Calculated results with some random noise added

Compound, Space group, Case, Functional, Remark, Result
θ-Al2O3, -, Mg_Al-Mg_Al complex, approximate HSE06, -, binding energy of the pair in charge state -1 -0.21 eV
baddeleyite-type HfO2, -, N_i defect paired with Sn at a site normally held by Hf at nearest-neighbour distance, approximate HSE06, N_i(-3) can rearrange into a lower defect; the host may rearrange around N_i(-3); N_i can rearrange into a lower defect, binding energy (attraction positive) for Sn_Hf(0) + N_i(-3) → Sn_Hf–N_i(-3) -0.21 eV
4H-SiC, P63mc, single F atom replacing C immediately neighbouring one Ti atom in place of a host Si atom, approximate HSE06, -, binding energy for F_C(0) + Ti_Si(-1) → F_C–Ti_Si(-1) 2.3 eV
wurtzite GaN, P63mc, complex of an As atom occupying a N site and a Fe atom occupying a Ga site, approximate HSE06, -, binding energy for E_F pinned at the conduction band's bottom 0.19 eV
"Hf0.5Zr0.5O2 in hafnia's polar orthorhombic form, with Hf and Zr in alternate (001) planes", -, Mg_Hf-H_i complex, approximate HSE06, the host may rearrange around Mg_Hf–H_i(+1), +1/-1 thermodynamic level (from VBM) 0.81 eV
baddeleyite (ZrO2), -, complex of C in place of one O atom and a C atom occupying an O site, approximate HSE06, a level of C_O–C_O may be missing, binding energy (attraction positive) for C_O(-2) + C_O(+2) → C_O–C_O(0) 4.31 eV